Estimates for ideal, clean interfaces

1. monoclinic Ga<sub>2</sub>O<sub>3</sub> (100) on V<sub>2</sub>Se<sub>9</sub> (110): ML-estimated r²SCAN+rVV10 W<sub>sep</sub> 0.24 J/m²
2. Be (10-10) on ZnV<sub>2</sub>O<sub>6</sub> (10-1): ML-estimated r²SCAN+rVV10 (remark: this method failed a lab check: work of separation) W<sub>sep</sub> 2.11 J/m²
3. Pd (001) coating on molybdenum disilicide-structured MoSi<sub>2</sub> (001): ML-estimated r²SCAN+rVV10 (remark: this method has passed no lab check, and failed one on pairs that react) W<sub>sep</sub> 4.85 J/m²
4. ThRh<sub>3</sub> (111) on FeAs<sub>2</sub> (010): ML-estimated r²SCAN+rVV10 (remark: this method failed a lab check: work of separation) W<sub>sep</sub> 3.37 J/m²
5. Ni<sub>2</sub>Si (001) on Ta (110): ML-estimated r²SCAN+rVV10 W<sub>sep</sub> 4.61 J/m²
6. P4/mmm BaNb7O9(001) on I41/amd HfSiO4(110): ML-estimated r²SCAN+rVV10 (remark: this method failed a lab check: work of separation) W<sub>sep</sub> 0.93 J/m²
7. Ti<sub>5</sub>Te<sub>4</sub> (110) on CoPt (001): ML-estimated r²SCAN+rVV10 W<sub>sep</sub> 2.37 J/m²
8. NbAs (103) on PrH<sub>2</sub> (111): ML-estimated r²SCAN+rVV10 W<sub>sep</sub> 1.78 J/m²
9. HfRu (110) on ScAl<sub>3</sub> (110): ML-estimated r²SCAN+rVV10 W<sub>sep</sub> 3.31 J/m²
10. InTaO<sub>4</sub> (010) on CaGe<sub>2</sub>O<sub>5</sub> (010): ML-estimated r²SCAN+rVV10 W<sub>sep</sub> 1.1 J/m²
11. CoSi<sub>2</sub> (111) on NaScO<sub>2</sub> (0001): ML-estimated r²SCAN+rVV10 (remark: this method failed a lab check: work of separation) W<sub>sep</sub> 0.77 J/m²
12. TbHg (110) on Ni<sub>2</sub>Ge (001): ML-estimated r²SCAN+rVV10 W<sub>sep</sub> 3.49 J/m²
13. Ni<sub>3</sub>S<sub>2</sub> (10-11) on TiIr<sub>3</sub> (111): ML-estimated r²SCAN+rVV10 W<sub>sep</sub> 2.75 J/m²
14. Pm-3n Nb3Au(111) on Cmcm TaB(111): ML-estimated r²SCAN+rVV10 W<sub>sep</sub> 4.57 J/m²
15. Fe (111) on Ta<sub>2</sub>GaC (0001): ML-estimated r²SCAN+rVV10 W<sub>sep</sub> 4.58 J/m²
16. Cd (0001) coating on TiSi<sub>2</sub> (001) (C54 type): ML-estimated r²SCAN+rVV10 (remark: this method has passed no lab check, and failed one on pairs that react) W<sub>sep</sub> 1.57 J/m²
17. ZrNi<sub>3</sub> (0001) on Ta<sub>2</sub>N (0001): ML-estimated r²SCAN+rVV10 W<sub>sep</sub> 4.97 J/m²
18. Nb<sub>4</sub>AlC<sub>3</sub> (0001) on TiW (100) [bcc (100)]: ML-estimated r²SCAN+rVV10 W<sub>sep</sub> 3.98 J/m²
19. Ru<sub>2</sub>Si (001) on YTaO<sub>4</sub> (001): ML-estimated r²SCAN+rVV10 (remark: this method failed a lab check: work of separation) W<sub>sep</sub> 1.15 J/m²
20. NbGa<sub>3</sub> (112) on ScAl<sub>3</sub> (110): ML-estimated r²SCAN+rVV10 W<sub>sep</sub> 2.46 J/m²
21. Ba<sub>2</sub>ZnO<sub>3</sub> (001) on Pb<sub>2</sub>ZrTiO<sub>6</sub> (110) [perovskite (100)]: ML-estimated r²SCAN+rVV10 W<sub>sep</sub> 2.02 J/m²
22. LaMg<sub>3</sub> (100) on BaSb<sub>2</sub>O<sub>6</sub> (10-12): ML-estimated r²SCAN+rVV10 (remark: this method failed a lab check: work of separation) W<sub>sep</sub> 3.36 J/m²
23. NiAl (110) on Yb (111): ML-estimated r²SCAN+rVV10 W<sub>sep</sub> 2.42 J/m²
24. TiTc (110) on Te<sub>2</sub>SO<sub>7</sub> (010): ML-estimated r²SCAN+rVV10 (remark: this method failed a lab check: work of separation) W<sub>sep</sub> 0.84 J/m²